Surrogate-model predictions

When W$_{\mathrm{i}}$ diffusion in 4H-SiC (charge state +4) is calculated with ML-predicted HSE, the migration barrier is 2.55 eV.
When Vac$_{\mathrm{Ga}}$-mediated Ta$_{\mathrm{Ga}}$ diffusion in zincblende GaSb (charge state -2) is calculated with estimated r²SCAN, the migration barrier is 1.9 eV.